Values estimated by a neural network for known or invented materials (not simulated directly).

According to ML-r²SCAN+rVV10, the In(110)/RbI(100) interface (remark: this method failed a lab check) has a separation work of 0.2 J/m2.
At the ML-r²SCAN+rVV10 level, C₅H₈BrAuF₂NO₂ [P2₁/m] shows a formation energy per atom of -0.5 eV atom⁻¹.
At the ML-r²SCAN+rVV10 level, LaCaP₂ [P6̄2m] shows a CBM effective mass of 0.4 m_e.
According to ML-HSE06 + SOC, Si/Al0.8125Ga0.1875Sb on Si0.375Ge0.625(001) (remark: this method failed a lab check) has a conduction-band offset (second layer minus the first layer) of 0.4 eV.